Estimates, from a fitted model

# ML-estimated fundamental gap [eV]; ML-estimated low-frequency dielectric constant
Tl₂Cu₂GeS₄ 1.80 16.9
Tl₄GaSe₄ 1.23 26.4
EuBi₆Pb₆O₂₂ 2.26 35.5
Ho2Cu3S3O12 3.44 8.0
CsPbSiO3F 4.41 14.4
Mo₀.₉₄W₀.₀₆Te₂ 0.88 17.5
CsEr₀.₃₆Tb₈.₆₄Cd₄Se₁₈ 1.86 13.5
SrCuSbS₃ 1.78 18.7